Ba6IrAl in #187 by ML-r2SCAN meta-GGA → interband ε2 (0.5 eV) 46
Ti6Ru8Sb3 in #156 by ML-r2SCAN meta-GGA → interband ε2 (0.5 eV) 18.6